Calculated results with some random noise added

{"compound": "monoclinic hafnium oxide", "space_group": "#14", "system": "lutetium–lanthanum defect pair (Lu_Hf–La_Hf)", "method": "approximate HSE06", "remark": "the host may rearrange around La_Hf–Lu_Hf(0)", "pairing energy (energy cost of separating the pair) for neutral defects [eV]": 1.26}